Values estimated by a neural network.

KTlNiS3 in R3 was studied in ML-r2SCAN+rVV10, where its formation enthalpy with spin-orbit coupling equals -0.6 eV/atom. Within ML-r2SCAN, N₁₂Sb₃Te in P4/mmm is found to have a formation enthalpy with spin-orbit coupling of 0.2 eV/atom.